Estimates for ideal, clean interfaces

{"compound": "Cmcm ZrSi2(001) on Fm-3m LaMg3(100)", "method": "ML-predicted r2SCAN+rVV10", "work of interfacial separation [J m⁻²]": 2.01}
{"compound": "cubic Cr3Si(100) deposited on orthorhombic Ta5B6(010)", "method": "ML-predicted r2SCAN+rVV10", "work of interfacial separation [J m⁻²]": 6.28}
{"compound": "cubic LaZn(110) deposited on cubic YNiBi(110)", "method": "ML-predicted r2SCAN+rVV10", "remark": "this method failed a lab check: work of separation", "work of interfacial separation [J m⁻²]": 1.95}
{"compound": "cubic Ir3Ge7(100) deposited on orthorhombic V3B4(001)", "method": "ML-predicted r2SCAN+rVV10", "work of interfacial separation [J m⁻²]": 3.7}
{"compound": "cubic ScRh3(100) deposited on hexagonal PtSb(10-10)", "method": "ML-predicted r2SCAN+rVV10", "work of interfacial separation [J m⁻²]": 2.88}
{"compound": "tetragonal SrS2(112) deposited on cubic Mg2Sn(110)", "method": "ML-predicted r2SCAN+rVV10", "work of interfacial separation [J m⁻²]": 1.32}
{"compound": "cubic LaB6(111) deposited on cubic LaSn3(111)", "method": "ML-predicted r2SCAN+rVV10", "work of interfacial separation [J m⁻²]": 1.16}
{"compound": "tetragonal ZrAl3(001) deposited on cubic Li2Te(111)", "method": "ML-predicted r2SCAN+rVV10", "remark": "this method failed a lab check: work of separation", "work of interfacial separation [J m⁻²]": 0.69}
{"compound": "Sc(0001) on CaWO4(112) (scheelite structure)", "method": "ML-predicted r2SCAN+rVV10", "remark": "this method failed a lab check: a work of adhesion's change between two substrates", "work of separation (WoS) [J m⁻²]": 2.4}
{"compound": "monoclinic BiO2(111) deposited on tetragonal ZnCN2(110)", "method": "ML-predicted r2SCAN+rVV10", "work of interfacial separation [J m⁻²]": 0.83}
{"compound": "hexagonal NbN(10-10) deposited on cubic ScB12(111)", "method": "ML-predicted r2SCAN+rVV10", "work of interfacial separation [J m⁻²]": 2.92}
{"compound": "orthorhombic GeSe(100) deposited on cubic PbSe(111)", "method": "ML-predicted r2SCAN+rVV10", "work of interfacial separation [J m⁻²]": 0.37}
{"compound": "tetragonal TaRu(111) deposited on hexagonal CdS(10-10)", "method": "ML-predicted r2SCAN+rVV10", "remark": "this method failed a lab check: work of separation", "work of interfacial separation [J m⁻²]": 2.03}
{"compound": "cubic HfB12(100) deposited on tetragonal RbAgO(110)", "method": "ML-predicted r2SCAN+rVV10", "remark": "this method failed a lab check: work of separation", "work of interfacial separation [J m⁻²]": 0.84}
{"compound": "Cmc21 Ag2GeS3(010) on P63/mmc GaSe(0001)", "method": "ML-predicted r2SCAN+rVV10", "work of interfacial separation [J m⁻²]": 0.29}
{"compound": "cubic YNi2(100) deposited on cubic Fe(100)", "method": "ML-predicted r2SCAN+rVV10", "work of interfacial separation [J m⁻²]": 3.43}
{"compound": "orthorhombic Ni3B(001) deposited on hexagonal TiSe(10-10)", "method": "ML-predicted r2SCAN+rVV10", "work of interfacial separation [J m⁻²]": 2.73}
{"compound": "cubic V3Sn(111) deposited on rhombohedral GaGeTe(0001)", "method": "ML-predicted r2SCAN+rVV10", "remark": "this method failed a lab check: work of separation", "work of interfacial separation [J m⁻²]": 1.68}
{"compound": "TiN(001)/tugarinovite-type WO2(100)", "method": "ML-predicted r2SCAN+rVV10", "remark": "this method has passed no lab check, and failed one on pairs that react", "work of separation (WoS) [J m⁻²]": 1.73}
{"compound": "P63/mmc Ho(0001) on P-3m1 SrMg2N2(0001)", "method": "ML-predicted r2SCAN+rVV10", "remark": "this method failed a lab check: work of separation", "work of interfacial separation [J m⁻²]": 1.9}
{"compound": "monoclinic CoGe(110) deposited on orthorhombic Ti9Se2(010)", "method": "ML-predicted r2SCAN+rVV10", "work of interfacial separation [J m⁻²]": 2.76}
{"compound": "I-42d MgSiAs2(110) on I-42d CdSiAs2(110)", "method": "ML-predicted r2SCAN+rVV10", "work of interfacial separation [J m⁻²]": 1.49}
{"compound": "hexagonal NbN(10-10) deposited on tetragonal CuMnAs(001)", "method": "ML-predicted r2SCAN+rVV10", "work of interfacial separation [J m⁻²]": 2.33}
{"compound": "Fm-3m ThP(100) on Im-3m Mo(100)", "method": "ML-predicted r2SCAN+rVV10", "work of interfacial separation [J m⁻²]": 3.07}